V2Ga5/aluminum phosphide (001) stack by ML-r2SCAN → interface energy 1.18 J/m²
Bi2Na3S6Sc [C2/m] by ML-r2SCAN → electronic permittivity by r2SCAN 7.02
amorphous Zr oxynitride with 86% N by ML-r²SCAN+rVV10 (remark: a learned potential made the glass) → density 5.59 g/cm³
BiHg2P2Sn [P1] by ML-r²SCAN+rVV10 → estimated band gap 0.00 eV
Y5Sn3/silicon(111) stack, with Au segregated at the interface by ML-r²SCAN with HSE06 band edges (remark: this method failed a lab check) → electron barrier 0.27 eV
Pm-3m cesium bromide (110) covered by P6_3/mmc indium monoselenide (0001) by ML-r²SCAN+rVV10 with HSE06 band edges → valence offset (film less substrate) 0.64 eV
Cu3HgI3 [C2/m] by ML-r²SCAN+rVV10 → hole mass 1.07 m_e
Ga0.6875In0.3125As/Al0.5Ga0.5As0.25Sb0.75 heterojunction on a (001) GaAs substrate by ML-HSE06 + spin-orbit coupling (remark: this method failed a lab check) → electron barrier from the first layer into the second 0.45 eV
I4/mcm KInTe2(110) covered by Pnma yttrium orthoaluminate (001), lattice match 2 by ML-r²SCAN+rVV10 with HSE06 band edges → valence offset (film less substrate) -2.82 eV
IrP2TeZn [P1] by ML-r2SCAN → plasma frequency 1.67 eV
amorphous Ge7Se32Si26Te35 by ML-r2SCAN (remark: a learned potential made the glass) → static dielectric constant 9.1
amorphous Si0.98Mg0.02OxNy (N/(N+O) = 0.14) by ML-r2SCAN (remark: a learned potential made the glass) → formation energy -2.59 eV/atom
a-ZrO2 with a largely disordered Al3Cd metal gate by ML-r2SCAN (remark: a learned potential made the glass) → unrelaxed work of separation 2.10 J/m²
GaOF [Pmn21] by ML-DD-r²SCANH with spin-orbit coupling → estimated band gap 6.16 eV
SrZr0.75Hf0.25O3/KTaO3 on KTaO3(001) by an ML model of a dielectric-dependent hybrid + spin-orbit coupling (remark: this method failed a lab check) → electron barrier from the first layer into the second -1.98 eV
At3CoH15Li3Sr6 [P-3m1] by ML-r2SCAN → electron effective mass 1.34 m_e